formula, symmetry, case, method, remark, result
a-Si₂₄Al₈.₉Sr₂.₉O₆₄.₂, -, -, ML-r²SCAN, a learned potential made the glass, estimated bandgap with tail states 4.61 eV
C₆H₁₂O₈·H₂O, #2, -, ML-r2SCAN+rVV10, -, estimated Eg 5.05 eV
MoTiLiS₄, #74, -, ML-r²SCAN, -, ion-clamped dielectric constant (r²SCAN) 11.3
Bi₁₁SbF₃₆, #5, -, ML-r²SCAN, -, effective mass of holes 11.2 m_0
CrKRbO₄, #11, -, ML-r²SCAN, -, electron band mass 10.8 m_0
Mn₂CoBaO₆, #162, (0001) facet, ML-r2SCAN+U, -, ionisation energy 2.14 eV
Pd₄Ag₂Cs₃F₁₅, #150, -, ML-HSE, -, estimated Eg 1.87 eV
Ta2NiAu, P4mm, -, ML-r²SCAN, -, plasma energy 4.35 eV
Be₃K₂Se₄, #72, -, ML-HSE, -, estimated Eg 3.97 eV
TaBi₂YBa₄O₁₂, #146, at 300 K, ML-r²SCAN, -, lattice thermal conductivity κl in the absence of isotopic disorder 1.32 W/m·K
Nb3Sn on N-terminated diamond(001), -, -, ML-r²SCAN, -, interface energy E_int 2.33 J m⁻²
Bi2MgSe4, P4122, -, ML-r2SCAN+rVV10, -, electron band mass 0.257 m_0